Cr(110) bonded to YAlO3(001)
functional: ML-r2SCAN+rVV10
remark: this method failed a lab check
work of separation: 2.18 J/m²

Tl(0001) bonded to MgF2(110)
functional: ML-r2SCAN+rVV10
remark: this method failed a lab check
work of separation: 0.36 J/m²

Sb(0001) on YAlO3(100) (orthorhombic perovskite structure)
functional: ML-r2SCAN+rVV10
remark: this method failed a lab check
work of separation: 0.43 J/m²

Rh(111) on SrSnO3(001) (orthorhombic perovskite structure)
functional: ML-r2SCAN+rVV10
remark: this method failed a lab check
work of separation: 1.92 J/m²

Al3Sc(111) bonded to YF3(010)
functional: ML-r2SCAN+rVV10
remark: this method failed a lab check
work of separation: 0.41 J/m²

CuZn(110) on Si3N4(0001) (α-silicon nitride structure)
functional: ML-r2SCAN+rVV10
remark: this method failed a lab check
work of separation: 1.62 J/m²

Sb(0001) on Ti-ended Ti5Si3(0001) (Mn5Si3 structure)
functional: ML-r2SCAN+rVV10
remark: this method failed a lab check
work of separation: 1.94 J/m²

Y(0001) bonded to HfGeO4(001)
functional: ML-r2SCAN+rVV10
remark: this method failed a lab check
work of separation: 3.18 J/m²

Sb(0001) bonded to CoSi2(110)
functional: ML-r2SCAN+rVV10
remark: this method failed a lab check
work of separation: 1.20 J/m²

Rh(111) bonded to HfC(001)
functional: ML-r2SCAN+rVV10
remark: this method failed a lab check
work of separation: 3.62 J/m²

In(101) bonded to Ta3N5(011)
functional: ML-r2SCAN+rVV10
remark: this method failed a lab check
work of separation: 0.82 J/m²

Co(0001) bonded to Ta2O5(110)
functional: ML-r2SCAN+rVV10
remark: this method failed a lab check
work of separation: 1.30 J/m²